Estimated by a model fitted to DFT

crystalline InGaZnO4, with Ga and Zn ordered in rows, Ca on Zn's site next to Si on In's site; estimated HSE06; binding energy (positive if they attract) (Fermi level at the conduction band's bottom) 0.26 eV
hexagonal La2O3, first-neighbour pair formed by one Fe atom in place of a host La atom and Zr substituting for La; ML-HSE06; binding energy (positive if they attract) (between neutral defects) 2.4 eV
anatase (TiO2), first-neighbour pair formed by substitutional Ag on the Ti site and Fe substituting for Ti; surrogate HSE06 (remark: shallow levels aren't counted); -2/-3 level, VBM-referenced 1.87 eV
α-CaF2, Cd_Ca-Sc_Ca complex; estimated HSE06 (remark: shallow levels aren't counted); ε(+2/+1) measured down from the conduction band edge 8.59 eV
monoclinic Ga2O3, complex of a single Al atom replacing Ga and Fe at an interstitial site at nearest-neighbour separation; ML-predicted HSE06; energy released by the reaction Al_Ga(0) + Fe_i(+2) → Al_Ga–Fe_i(+2) 0 eV
monoclinic ZrO2, first-neighbour pair formed by a single Cr interstitial and Nb substituting for Zr; estimated HSE06; binding energy (positive if they attract) (Nb_Zr(+1) + Cr_i(+3) → Nb_Zr–Cr_i(+4)) -0.41 eV
monoclinic HfO2 (space group P21/c), Mg on Hf's site next to Re on Hf's site; estimated HSE06; neutral binding energy 4.77 eV
litharge-type SnO, W_Sn substitution next to a Li atom at an interstitial site; ML-HSE06; complex binding energy, W_Sn(+2) + Li_i(+1) → W_Sn–Li_i(+3) -0.4 eV
α-quartz SiO2, Ga interstitial, q = +1; surrogate HSE06; hopping barrier for long-range diffusion 0.42 eV
zinc-blende GaAs, Y occupying one Ga site with a single N atom replacing As as its nearest neighbour; ML-estimated HSE06; binding energy for E_F pinned at the conduction band's bottom 0.69 eV
wurtzite ZnO, nearest-neighbour configuration of the Ba_Zn substitutional defect and the V_O defect; ML-HSE06 (remark: shallow levels aren't counted); transition level below conduction band (+2/0) 0.73 eV
θ-Al2O3, N_O-Ta_Al complex; ML-predicted HSE06; binding energy for N_O(+1) + Ta_Al(+2) → N_O–Ta_Al(+3) -1.14 eV